Surrogate-model predictions

Crystal & Case & Method & Remark & Result \\
\hline
baddeleyite-type HfO2 & complex of Si on the Hf site and a Na atom at an interstitial site & ML-HSE06 & - & complex binding energy with E_F at the conduction band's bottom 1 eV \\
wurtzite ZnO & 1NN complex of the Ag-on-Zn substitution with a single Ga atom replacing O & ML-HSE06 & - & binding energy (positive if they attract) (Fermi level at the conduction band's bottom) -0.17 eV \\
4H-SiC & single Se atom replacing Si as a nearest neighbour of a single Al atom replacing Si & estimated HSE06 & shallow levels aren't counted & ε(+1/0) referenced to the valence band edge 2.35 eV \\
α-Al2O3 & nearest-neighbor pair of an Y_Al substitution and a Li atom occupying an Al site & ML-estimated HSE06 & - & complex binding energy, Li_Al(+1) + Y_Al(0) → Li_Al–Y_Al(+1) 0.77 eV \\
silicon & substitutional B dopant paired with vanadium at an interstitial site & ML-estimated HSE06 & shallow levels aren't counted & (+/0) donor level above the valence band 0.83 eV \\
monoclinic ZrO2 & Ga_O-W_Zr complex & surrogate HSE06 & - & binding energy evaluated at the host's own trapped hole's level -1.31 eV \\